Values estimated by a neural network for known or invented materials (not calculations).

[ML-r2SCAN+rVV10 with HSE06 band edges] Ga2AsP(112) [zincblende (110)]/BaSnO3(110) interface, fit 4: conduction band lineup (Ga2AsP measured from BaSnO3) = 2.23 eV
[ML-r2SCAN+rVV10 with HSE06 band edges] CdF2(110)/AlGaN2(010) [wurtzite (10-10)] interface: conduction band lineup (CdF2 measured from AlGaN2) = -2.39 eV